Estimated by a model fitted to DFT

Compound, Symmetry, Case, Method, Result
4H-SiC, P63mc, Mg on Si's site next to Sc on C's site, ML-HSE06, binding energy with pair and constituents neutral 3.04 eV
polar orthorhombic HfO2, Pca21, In substituting for Hf adjacent to the La-on-Hf substitution, ML-HSE06, pair binding energy for a Fermi level at the conduction band's bottom -0.09 eV
zinc-blende SiGe, -, "S on the Ge sublattice with the Sb-on-Si substitution as its nearest neighbour, an ordered alloy", ML-predicted HSE06, binding energy of the pair in charge state +1 1.05 eV